Approximate values from a learned model for real and hypothetical materials (not first-principles results).

Task: estimate the ML-r²SCAN result for Ba₂MgZn₄Al₃ in P4̄m2.
Answer: worst-axis resistivity scaling figure of merit ρ_0 × λ 20 ×10⁻¹⁶ Ω m²

Q: What does ML-r²SCAN give for Mg2MnAg6IrRh6 in C2/m?
A: The worst-axis resistivity scaling figure of merit ρ_0 × λ is 27 ×10⁻¹⁶ Ω m².

Q: What does ML-r²SCAN give for Nb₅CoGa₂ in I4/mcm?
A: The worst-axis resistivity scaling figure of merit ρ_0 × λ is 24 ×10⁻¹⁶ Ω m².

Q: What does ML-r²SCAN give for Tm2Pa3Fe6Si5 in P-6?
A: The worst-axis resistivity scaling figure of merit ρ_0 × λ is 66 ×10⁻¹⁶ Ω m².

Task: estimate the ML-r²SCAN result for MgGa₄Al in P6/mmm.
Answer: worst-axis resistivity scaling figure of merit ρ_0 × λ 8 ×10⁻¹⁶ Ω m²

Q: What does ML-r²SCAN give for IrPd₂Zn₅ in I4/mmm?
A: The worst-axis resistivity scaling figure of merit ρ_0 × λ is 18 ×10⁻¹⁶ Ω m².

Task: estimate the ML-r²SCAN result for MnCo2Ga3 in P-3m1.
Answer: worst-axis resistivity scaling figure of merit ρ_0 × λ 21 ×10⁻¹⁶ Ω m²

Q: What does ML-r²SCAN give for Nd₂Fe₁₅Al₂ in R3̄m?
A: The worst-axis resistivity scaling figure of merit ρ_0 × λ is 20 ×10⁻¹⁶ Ω m².

Q: What does ML-r²SCAN give for ScCo₂Si in I4/mmm?
A: The worst-axis resistivity scaling figure of merit ρ_0 × λ is 36 ×10⁻¹⁶ Ω m².

Q: What does ML-r2SCAN+rVV10 give for Ti₃TaBi₄ in Pmmn?
A: The worst-axis resistivity scaling figure of merit ρ_0 × λ is 75 ×10⁻¹⁶ Ω m².

Task: estimate the ML-r²SCAN result for MgCoNi in Imma.
Answer: worst-axis resistivity scaling figure of merit ρ_0 × λ 12 ×10⁻¹⁶ Ω m²

Q: What does ML-r²SCAN give for Au₆In₂As in P6̄2m?
A: The worst-axis resistivity scaling figure of merit ρ_0 × λ is 17 ×10⁻¹⁶ Ω m².

Task: estimate the ML-r²SCAN result for Sn₆PdAu₂ in P3̄m1.
Answer: worst-axis resistivity scaling figure of merit ρ_0 × λ 15 ×10⁻¹⁶ Ω m²

Q: What does ML-r²SCAN give for La₂RhGa in P2₁/m?
A: The worst-axis resistivity scaling figure of merit ρ_0 × λ is 26 ×10⁻¹⁶ Ω m².

Q: What does ML-r²SCAN give for BaRhPdSn₂ in I4̄m2?
A: The worst-axis resistivity scaling figure of merit ρ_0 × λ is 18 ×10⁻¹⁶ Ω m².

Q: What does ML-r²SCAN give for Ba₂CaMg₆Pt₃ in R3̄m?
A: The worst-axis resistivity scaling figure of merit ρ_0 × λ is 30 ×10⁻¹⁶ Ω m².

Q: What does ML-r²SCAN give for Rh₃Sn in P4₂mc?
A: The worst-axis resistivity scaling figure of merit ρ_0 × λ is 17 ×10⁻¹⁶ Ω m².

Task: estimate the ML-r²SCAN result for Co6IrPt5 in Pmm2.
Answer: worst-axis resistivity scaling figure of merit ρ_0 × λ 14 ×10⁻¹⁶ Ω m²

Q: What does ML-r²SCAN give for Al₂Pd₂Bi in Immm?
A: The worst-axis resistivity scaling figure of merit ρ_0 × λ is 20 ×10⁻¹⁶ Ω m².

Q: What does ML-r²SCAN give for Mg₅TaIr₆ in Immm?
A: The worst-axis resistivity scaling figure of merit ρ_0 × λ is 14 ×10⁻¹⁶ Ω m².

Task: estimate the ML-r²SCAN result for ScZnPd6WAu4 in P4/mmm.
Answer: worst-axis resistivity scaling figure of merit ρ_0 × λ 28 ×10⁻¹⁶ Ω m²

Q: What does ML-r²SCAN give for Y₃CdNi₈ in R3m?
A: The worst-axis resistivity scaling figure of merit ρ_0 × λ is 21 ×10⁻¹⁶ Ω m².

Q: What does ML-r²SCAN give for SrAlGe in P6̄m2?
A: The worst-axis resistivity scaling figure of merit ρ_0 × λ is 31 ×10⁻¹⁶ Ω m².

Task: estimate the ML-r²SCAN result for Ca₂Pt₂Ga₃Ge in Cm.
Answer: worst-axis resistivity scaling figure of merit ρ_0 × λ 22 ×10⁻¹⁶ Ω m²

Task: estimate the ML-r²SCAN result for La₅Cu₂ in C2/c.
Answer: worst-axis resistivity scaling figure of merit ρ_0 × λ 35 ×10⁻¹⁶ Ω m²

Task: estimate the ML-r²SCAN result for CaNiAu in Imma.
Answer: worst-axis resistivity scaling figure of merit ρ_0 × λ 23 ×10⁻¹⁶ Ω m²

Task: estimate the ML-r²SCAN result for Ir9HgSn8Te2 in P-3m1.
Answer: worst-axis resistivity scaling figure of merit ρ_0 × λ 65 ×10⁻¹⁶ Ω m²

Task: estimate the ML-r²SCAN result for SrRu8In4 in I4/mmm.
Answer: worst-axis resistivity scaling figure of merit ρ_0 × λ 33 ×10⁻¹⁶ Ω m²

Task: estimate the ML-r2SCAN+rVV10 result for Sc₅Hf₂P₂ in Cmce.
Answer: worst-axis resistivity scaling figure of merit ρ_0 × λ 50 ×10⁻¹⁶ Ω m²

Q: What does ML-r²SCAN give for Mg3Ag12V in P4/mmm?
A: The worst-axis resistivity scaling figure of merit ρ_0 × λ is 20 ×10⁻¹⁶ Ω m².

Task: estimate the ML-r²SCAN result for La₃ScTa₂Al₁₂Pd₉ in P3.
Answer: worst-axis resistivity scaling figure of merit ρ_0 × λ 60 ×10⁻¹⁶ Ω m²

Q: What does ML-r²SCAN give for Y₃ScIr₈ in R3m?
A: The worst-axis resistivity scaling figure of merit ρ_0 × λ is 25 ×10⁻¹⁶ Ω m².